I4/mmm BaO2(001) on F-43m SiGe(110) by ML-r2SCAN+rVV10 with HSE06 band edges -> valence-band edge of BaO$_{2}$ above that of SiGe -1.04 eV
ScAl$_{3}$N$_{4}$(010) (Cm) [wurtzite (11-20)] grown on BiGaO$_{3}$(001) (Pcca) by ML-r2SCAN+rVV10 with HSE06 band edges -> valence-band edge of ScAl$_{3}$N$_{4}$ above that of BiGaO$_{3}$ -0.11 eV
Pnma LaYO3(100) on F-43m CdTe(111)B by ML-r2SCAN+rVV10 with HSE06 band edges -> valence-band edge of LaYO$_{3}$ above that of CdTe -1.93 eV
MgS(100) (Fm$\bar{3}$m) grown on AlGaAs$_{2}$(112) (P$\bar{4}$m2) [zincblende (110)] by ML-r2SCAN+rVV10 with HSE06 band edges -> valence-band edge of MgS above that of AlGaAs$_{2}$ -1.85 eV